# Output of a DFT surrogate for materials that may not exist (not calculations)

## a-Er<sub>0.6</sub>Al<sub>0.4</sub>O<sub>1.8</sub>N<sub>0.2</sub>/InGaAs<sub>2</sub>
ML-r2SCAN with hybrid band edges results
remark: a learned potential made the glass; this method failed a lab check; 4f levels left out
electron barrier: 2.8 eV

## amorphous N0.8Si0.2O2.4 on Ga2AsSb
ML-r2SCAN with hybrid band edges results
remark: a learned potential made the glass; this method failed a lab check
electron barrier: 2.7 eV

## a-Sc<sub>0.8</sub>B<sub>0.2</sub>O<sub>1.5</sub>/InAlAs<sub>2</sub>
ML-r2SCAN with hybrid band edges results
remark: a learned potential made the glass; this method failed a lab check
electron barrier: 2.0 eV

## a-Sr<sub>0.8</sub>Pr<sub>0.2</sub>N<sub>2.4</sub>/InAs
ML-r2SCAN with hybrid band edges results
remark: a learned potential made the glass; this method failed a lab check; 4f levels left out
electron barrier: 2.4 eV